{"compound": "In32H28F6As8O4Zn", "space_group": "P-1", "method": "ML-HSE", "estimated band gap [eV]": 1.18}
{"compound": "ZnS1−xTex (x = 0.8125)/InxAl1−xAs (x = 0.375) heterojunction, coherently strained to (001)-oriented InP", "method": "ML-HSE06+SOC", "remark": "this method failed a lab check", "hole barrier from the first layer into the second [eV]": 0.17}
{"compound": "ScPt3 on O-terminated diamond(001)", "method": "ML-r²SCAN", "interface energy [J/m²]": -2.36}
{"compound": "orthorhombic Ag2 Cl3 K1", "space_group": "Cmcm", "method": "ML-r2SCAN+rVV10", "hole mass [m_e]": 1.64}
{"compound": "monoclinic Ag1 Ca2 Ge1", "space_group": "P21/m", "method": "ML-r²SCAN", "estimated band gap [eV]": 0.00}
{"compound": "amorphous Al42Mg36Sr18Si4 oxide", "method": "ML-HSE", "remark": "a learned potential made the glass", "estimated gap with tail states [eV]": 4.78}
{"compound": "41.6WO3·33.7HfO2·12.4Al2O3·12.4BaO glass", "method": "ML-r2SCAN+rVV10", "remark": "a learned potential made the glass", "density [g/cm³]": 6.23}
{"compound": "hexagonal Mg1 Mn1 Mo3 O8", "space_group": "P63mc", "method": "ML-r2SCAN+U", "mean electron mass [m_e]": 10.3}
{"compound": "Si1−xGex (x = 0.75)/Si1−xGex (x = 0.0625) heterojunction, coherently strained to (110)-oriented Si0.53125Ge0.46875", "method": "ML-HSE06+SOC", "remark": "this method failed a lab check", "hole barrier from the first layer into the second [eV]": 0.53}
{"compound": "76HfO2·18SiO2·6SrO glass", "method": "ML-r2SCAN+rVV10", "remark": "a learned potential made the glass", "Young's modulus [GPa]": 124}
{"compound": "tetragonal Rh2 Sc1 Tm1", "space_group": "I4/mmm", "system": "(103) slab", "method": "ML-r²SCAN", "surface energy [J/m2]": 1.73}
{"compound": "hexagonal Ba3 Nb2 S7", "space_group": "P63", "method": "ML-HSE", "estimated band gap [eV]": 0.16}
{"compound": "63.7Al2O3·13.3B2O3·23SiO2 glass", "method": "ML-r2SCAN+rVV10", "remark": "a learned potential made the glass", "Young's modulus [GPa]": 126}
{"compound": "a-La0.8Al0.2O1.29N0.14/single-layer WSe2 gate stack", "method": "ML-r2SCAN with hybrid band edges", "remark": "a learned potential made the glass; this method failed a lab check", "electron barrier [eV]": 2.73}
{"compound": "38.8Ta2O5·50.7TiO2·10.4Nb2O5 glass", "method": "ML-r2SCAN+rVV10", "remark": "a learned potential made the glass", "density [g/cm³]": 6.08}
{"compound": "La10Ge4N3", "space_group": "I4/mmm", "method": "ML-r²SCAN", "plasma frequency [eV]": 2.89}